# Neural-network predictions for known or invented materials

Gd(BrO<sub>3</sub>)<sub>3</sub> (space group P2<sub>1</sub>/c, monoclinic) was studied in ML-r2SCAN meta-GGA, where its m<sub>h</sub>* equals 8.3 mₑ.

Within ML-r2SCAN+rVV10, melt-quenched amorphous Pb<sub>0.6</sub>Al<sub>0.22</sub>Hf<sub>0.18</sub>O<sub>1.29</sub> (remark: a learned potential made the glass) is found to have a Young's modulus of 49.6 GPa.

La<sub>4</sub>ScZn<sub>3</sub> (space group Pmmm, orthorhombic) was studied in ML-r2SCAN meta-GGA, where its bulk modulus B<sub>0</sub> equals 43.3 GPa.

cubic CdTe(110) deposited on cubic Si(100), fit 2 was studied in ML-r2SCAN+rVV10 (remark: this method failed a lab check), where its work per unit area to separate the interface into two free surfaces equals 1.16 J m⁻².